Machine-learning estimates for real and hypothetical materials (not first-principles results).

Compound  Space group  System  Functional  Remark  Result
SnSO₄  P1, no. 1  -  ML-HSE  -  below-bandgap Fresnel reflectance 0.082
Ag₃Ni₆Cu₃Cr₂N₅  R3m, no. 160  -  ML-r²SCAN  -  reflectivity at the dip wavelength 40.7 %
barium beryllium zirconium oxide (Ba₂Be₂ZrO₆)  P-3, no. 147  -  ML-r²SCAN  -  cell volume per atom 13.7 Å³ per atom
intermetallic Ba₂Pd₄InFe₃  R-3m, no. 166  -  ML-r²SCAN  -  ε″(633 nm) 14.9
Hf3CuMn2  P4/mmm  -  ML-r²SCAN  -  bare Drude plasma energy 4.47 eV
amorphous As24Sb18Te58  -  -  ML-r²SCAN+rVV10  a learned potential made the glass  ⟨CN⟩ 2.6
C₉H₈N₂O  P2₁/m, no. 11  -  ML-r²SCAN+rVV10  -  Young's modulus (Y) 15.6 GPa
Be2BaSe3  Cc  (100) surface, from the bulk band edges  ML-HSE  -  electron affinity 2.54 eV
intermetallic Ti₂IrPdAl₂  P-6m2, no. 187  -  ML-r²SCAN  -  interband part of Im ε(ω) at a photon energy of 2 eV 21.2
Au6Zn2Ge  C2/m  -  ML-r²SCAN  -  crystal binding energy relative to isolated atoms 3.07 eV/atom
GaAs(110) (F-43m) with an AlSb(111)B (F-43m) overlayer  -  -  ML-r²SCAN+rVV10  -  shortest distance across the interface 2.42 Å
LaRuB4  Pbam  -  ML-r²SCAN  -  reflectivity at 633 nm 44.7 %
Ti2Zn9InAg7  Imm2  -  ML-r²SCAN  -  C11 152 GPa
CaNiSc  Pnma  -  ML-r²SCAN  -  minimum plasma energy ħω_p 1.95 eV
intermetallic GdTiBa₂  Cmcm, no. 63  -  ML-r²SCAN  -  μ_0M_s 0.023 T
a-(Ta₂O₅)₀.₄₇₁(TeO₂)₀.₅₂₉  -  -  ML-r²SCAN+rVV10  a learned potential made the glass  mean cation coordination number 5.08